Machine-learning estimates, not calculations

crystal, space group, system, functional, remark, result
w-AlN, -, O_i defect as a nearest neighbour of Sc at a site normally held by Al, ML-predicted HSE06, shallow levels aren't counted, location of ε(+1/0) above the valence band edge 0.39 eV
HfZrO4, Pc, "C_O-Na_Hf pair, an ordered alloy", ML-HSE06, shallow levels aren't counted, +3/+1 ionization level above the VBM 2.83 eV
diamond (C), -, O_C substitutional defect and Ga substituting for C on neighbouring sites, surrogate HSE06, shallow levels aren't counted, thermodynamic charge transition level (0/-1) from the valence band 3.05 eV
3C-SiC, -, complex of Be in place of one Si atom and S in place of one C atom, ML-predicted HSE06, shallow levels aren't counted, transition level above valence band (+1/0) 0.15 eV
monoclinic ZrO2, P21/c, nearest-neighbour configuration of the P_O substitutional defect and the La_Zr substitutional defect, ML-HSE06, shallow levels aren't counted, transition level above valence band (+2/+1) 2.65 eV
β-Si3N4, -, Cd replacing a Si atom next to the Si vacancy, ML-predicted HSE06, shallow levels aren't counted, thermodynamic -2/-3 level above the valence band 2.58 eV
sapphire (Al2O3), -, nearest-neighbour configuration of Mg on the Al sublattice and In substituting for Al, ML-estimated HSE06, shallow levels aren't counted, +2/+1 thermodynamic level (from VBM) 0.05 eV
monoclinic HfO2, P21/c, "Mg on Hf's site next to interstitial vanadium (V, which isn't a vacancy)", ML-predicted HSE06, shallow levels aren't counted, transition level above valence band (+1/0) 3.18 eV